Ga3GeRhY (Cmcm, orthorhombic) / ML-r2SCAN / heat of formation with spin-orbit effects included: -0.62 eV per atom
Sn2Ti (Pnma, orthorhombic) / ML-r2SCAN / lowest principal unscreened plasma frequency: 1.72 eV
Ta10Zn2Ru3Rh9 (Pm-3m) / ML-r2SCAN / λ × ρ0: 14.1 ×10⁻¹⁶ Ω m²
AgMg(110) on TiO2(110) (rutile structure) / ML-r2SCAN+rVV10 (remark: this method failed a lab check) / Young's contact angle: 48 deg
O14P5Yb (P-1, triclinic) / ML-r2SCAN shifted to the HSE06 gap / estimated absorption onset energy minus bandgap: 0.094 eV
AlPd4Sn3Y2 (P-4m2, tetragonal) / ML-r2SCAN / SOC-corrected cohesive energy: 4.53 eV per atom
AgCrHfS4 (Imma, orthorhombic), 300 K / ML-r2SCAN / Wigner coherence term as a percentage of total κL: 6.5
Sr3TeO4Br2 (Amm2) / ML-r2SCAN / elastic modulus (E): 53 GPa